# Predictions of a model fitted to DFT for possibly hypothetical materials (not first-principles results)

Crystal, Symmetry, Functional, Result
ordered In0.75Ga0.25S, "P21/m, No. 11", ML-DFT (r2SCAN), electronic permittivity by r2SCAN 7.61
Rb5In4Bi6O15F5, "P-1, No. 2", ML-r²SCAN and r²SCAN+rVV10, electronic permittivity 3.65
KAgTiO3, C2/m, ML-hybrid DFT (HSE06), electronic permittivity 3.89
ordered K0.75Rb0.75Li0.5SeO4, "P-1, No. 2", ML-DFT (r2SCAN), electronic permittivity 2.42
CrI2 (chromium diiodide), "C2/m, No. 12", ML-hybrid DFT (HSE06), electronic permittivity 4.61
Mg4MnS5, P3m1, ML-hybrid DFT (HSE06), electronic permittivity 3.99
La5Os2O12, "C2/m, No. 12", "ML-HSE06, on the structure from r²SCAN", electronic permittivity in HSE06 4.91
RbClO4, P-3m1, ML-PBEsol+U, electronic permittivity 2.21
K7Zn18FeSi3O29, P-1, ML-hybrid DFT (HSE06), electronic permittivity 3.10
tetragonal tungsten bronze K2LaTa5O15, -, ML-DFT (r2SCAN), electronic permittivity 4.79
Ni2FeF6, P42/mnm, ML-hybrid DFT (HSE06), electronic permittivity 2.42
Li2BeBr4, Cmcm, ML-DFT (r2SCAN), electronic permittivity 3.23
Ba6U2SiAuS12, "R-3c, No. 167", ML-r²SCAN+rVV10 and PBEsol+U, electronic permittivity 7.03
Li4CrPaO6, "C2, No. 5", ML-hybrid DFT (HSE06), electronic permittivity 3.74
V7Ga7CoRh3O34, "P-1, No. 2", ML-DFT (r2SCAN), electronic permittivity by r2SCAN 5.80
RbAuI6, "P-1, No. 2", ML-hybrid DFT (HSE06), electronic permittivity 6.15
SnO(SeO4), "C2/c, No. 15", ML-DFT (r2SCAN), electronic permittivity by r2SCAN 3.21
FrUSbO6, "Imma, No. 74", ML-hybrid DFT (HSE06), electronic permittivity 3.84
Sn3O5, "C2/c, No. 15", ML-DFT (r2SCAN), electronic permittivity 4.98
cubic dicalcium silicide, -, ML-DFT (r2SCAN), electronic permittivity by r2SCAN 9.9
KNaEuTaO5, "P4/nmm, No. 129", ML-DFT (r2SCAN), electronic permittivity by r2SCAN 3.52
Ba16Hf8S35, "P1, No. 1", ML-r²SCAN+rVV10 and PBEsol+U, electronic permittivity 6.81
Sr2BiGaO6, "P21/c, No. 14", ML-hybrid DFT (HSE06), electronic permittivity 4.49
CsCuF3, "I4/mcm, No. 140", ML-r²SCAN and HSE06, electronic permittivity 2.47
TlGdSiS4, "P21, No. 4", ML-DFT (r2SCAN), electronic permittivity 5.57
ZnScInS4, "Imma, No. 74", ML-DFT (r2SCAN), electronic permittivity by r2SCAN 6.71
ordered Ba0.2Ca0.8Se, "C2/m, No. 12", ML-DFT (r2SCAN), electronic permittivity by r2SCAN 5.01
ordered SnBSe0.5S3.5, "P-1, No. 2", ML-DFT (r2SCAN), electronic permittivity by r2SCAN 6.71
LaHfMgAl3N6, "Cm, No. 8", ML-DFT (r2SCAN), electronic permittivity by r2SCAN 5.52
BaSrGeO4, C2, ML-hybrid DFT (HSE06), electronic permittivity 3.18
TlK2Mn2F7, "I4/mmm, No. 139", ML-hybrid DFT (HSE06), electronic permittivity 2.39
La2O2(SO3), "P-1, No. 2", ML-DFT (r2SCAN), electronic permittivity by r2SCAN 3.68